{"compound": "Cu3Au(111)/1L-PtS2 junction", "method": "ML-r2SCAN+rVV10", "energy per unit area to separate the interface into unrelaxed slabs [J m⁻²]": 1.12}